Estimates for ideal, clean interfaces

Formula & Theory & Remark & W$_{sep}$ [J m⁻²] \\
\hline
P4/mmm TiAlN2(001) [rock salt (100)] on Fd-3m TiW(110) [bcc (110)] & estimated r²SCAN+rVV10 & - & 3.32 \\
P4/mmm TiAlN2(110) [rock salt (100)] on P63/mmc NiSb(10-11) & estimated r²SCAN+rVV10 & - & 2.09 \\
Re(0001) coating on berlinite-structured GaPO$_4$(01$\bar{1}$2) & estimated r²SCAN+rVV10 & this method failed a lab check: a work of adhesion's change between two substrates & 1.54 \\
Th(100)/MnPt(001) stack & estimated r²SCAN+rVV10 & - & 3.56 \\
Gd$_2$BiO$_2$(101)/hexagonal Co(10$\bar{1}$0) stack & estimated r²SCAN+rVV10 & - & 2.09 \\
Pm-3m Cu3Au(110) on I-42d CaGeN2(001) & estimated r²SCAN+rVV10 & this method failed a lab check: work of separation & 1.98 \\
P-62m TaN(10-11) on Pm-3m YbHg(110) & estimated r²SCAN+rVV10 & - & 2.4 \\
P4/mmm MnAl(201) on Pnma PtGe(001) & estimated r²SCAN+rVV10 & - & 2.82 \\
MnPt(001)/YCo$_5$(10$\bar{1}$0) stack & estimated r²SCAN+rVV10 & - & 4.34 \\
cubic TaN(100)/In$_2$Si$_2$O$_7$(010) stack & estimated r²SCAN+rVV10 & this method failed a lab check: work of separation & 2.56 \\
Ta$_3$B$_2$(100)/Si(110) stack & estimated r²SCAN+rVV10 & this method failed a lab check: work of separation & 3.57 \\
R-3c LaCuO3(10-14) on Fd-3m HfMo2(100) & estimated r²SCAN+rVV10 & - & 5.01 \\
ErMg(100)/Ta$_2$GaC(0001) stack & estimated r²SCAN+rVV10 & - & 3.4 \\
Ni(001) coating on MnP-structured NiGe(011) & estimated r²SCAN+rVV10 & this method has passed no lab check, and failed one on pairs that react & 3.31 \\
Fm-3m PaN(111) on Cmcm TiSi2(010) & estimated r²SCAN+rVV10 & - & 3.78 \\
Fm-3m Ca(111) on Pm-3m YMg(110) & estimated r²SCAN+rVV10 & - & 1.32 \\